Predictions of a model fitted to DFT.

With ML-r²SCAN+rVV10, we obtain for Tl6TePtSeS9 in R-3m an enthalpy of formation of -0.28 eV atom⁻¹.
With an ML model of a dielectric-dependent hybrid + SOC, we obtain for La0.5Bi0.5Al0.75Sc0.25O3/LaAl0.75Sc0.25O3 on SrTiO3(001) (remark: this method failed a lab check) a conduction band offset ΔE_c (positive if lower in La0.5Bi0.5Al0.75Sc0.25O3) of 1.51 eV.
With ML-r²SCAN+U, we obtain for FeBiSbO6 in #149 a bare plasma frequency ω_pl of 1.87 eV.
Calculations on Ir3Os on amorphous HfO2 with ML-r2SCAN (remark: a learned potential made the glass; this method failed a lab check) yield an effective work function of 4.68 eV.
Calculations on Mg and S on each other's sites in MgS in F-43m (charge: 0) with ML-r2SCAN yield a defect formation energy E_form of a closely spaced antisite pair of 9.26 eV.
With ML-r2SCAN, we obtain for Cu3ScMgCOF6 in #2 an enthalpy of formation of -2.41 eV atom⁻¹.
With ML-r²SCAN+rVV10, we obtain for Zr20.7Ge7.2La6.5O65.6 glass (remark: a learned potential made the glass) a mass per unit volume of 5.43 g/cm^3.
With ML-HSE06 + SOC, we obtain for the interface of Ge0.96875Si0.03125 with Sn0.03125Si0.96875 grown on Al0.9375Ga0.0625As(001) (remark: this method failed a lab check) a valence band offset ΔE_v (positive if lower in Si0.96875Sn0.03125) of 0.54 eV.
Calculations on MgNi/a-ZrO2 with ML-r2SCAN (remark: a learned potential made the glass; this method failed a lab check) yield an effective work function of 3.58 eV.
Calculations on SnRhNi2(20-1) in #12 with ML-PBEsol yield a vacuum work function of 4.67 eV.
Calculations on Zn17DyCa in #160 with ML-r2SCAN yield a bare plasma frequency ω_pl of 4.31 eV.
Calculations on HfPbS3 in #161 with ML-r²SCAN+rVV10 yield an isotope-pure κ_ph at T = 300 K, averaged over directions (BTE, r2SCAN) of 1.61 W/m·K.
Calculations on GaTi5As2 in #140 with ML-r2SCAN yield a predicted band-gap energy of 0.00 eV.
With ML-r2SCAN, we obtain for Tc in Al at 650 K a free energy of grain boundary segregation of -0.27 eV.
With ML-r2SCAN, we obtain for Bi2InRbSb2 in #1 a shear elastic modulus of 9.0 GPa.
Calculations on the CoNbS4 homobilayer with ML-r²SCAN+rVV10 (remark: this method failed a lab check) yield an energy per unit area required to separate the layers of 0.343 J/m^2.